Surrogate-model predictions

{"compound": "NiSi", "system": "Sb_Ni bound to a nearest-neighbour Ni vacancy, orthorhombic", "method": "ML-predicted r2SCAN", "migration barrier [eV]": 2.4}
{"compound": "zinc-blende AlAs", "system": "Ge in interstitial configuration carrying total charge 0", "method": "surrogate r2SCAN", "energy barrier for diffusion (excluding formation) [eV]": 0.78}